These calculated values have been blurred a little, so none is exact

formula & space group & case & theory & remark & result \\
\hline
bixbyite In2O3 & - & H_i interstitial beside the O vacancy & approximate HSE06 & the atom fills the vacancy & binding energy of the complex formed via v_O(+1) + H_i(+1) + e⁻ → v_O–H_i(+1) 0.39 eV \\
β-Ga2O3 & - & Cl_O-N_O pair & approximate HSE06 & - & binding energy at E_F = the conduction band's bottom 0.83 eV \\
diamond cubic Si & - & complex of a B_Si substitution and Te in place of one Si atom & approximate HSE06 & - & binding energy for B_Si(-1) + Te_Si(+2) → B_Si–Te_Si(+1) 1.04 eV \\
alpha-quartz SiO2 & P3221 & Sn_Si-Cu_i complex & approximate HSE06 & - & energy gain upon Sn_Si(0) + Cu_i(+1) → Sn_Si–Cu_i(+1) 0.13 eV \\
cubic BAs & - & extra, interstitial H atom beside As at a B site & approximate HSE06 & - & energy gain upon As_B(0) + H_i(-1) → As_B–H_i(-1) 0.94 eV \\
wurtzite GaN & - & one S atom in place of a host N atom directly beside As substituting for N & approximate HSE06 & - & binding energy (positive if they attract) (Fermi level at mid-gap) -0.28 eV \\
sapphire (Al2O3) & - & nearest-neighbour configuration of Zr on the Al sublattice and C substituting for Al & approximate HSE06 & - & binding energy of the pair in charge state +2 0.73 eV \\
HfZrO4 & Pc & nearest-neighbour configuration of La at a site normally held by Hf and substitutional La on the Zr site, an ordered alloy & approximate HSE06 & - & defect-pair binding energy for La_Hf(0) + La_Zr(0) → La_Hf–La_Zr(0) 0.79 eV \\
4H-SiC & - & arsenic substituting for silicon next to chlorine replacing a carbon atom & approximate HSE06 & - & pair binding energy at total charge +1 1.17 eV \\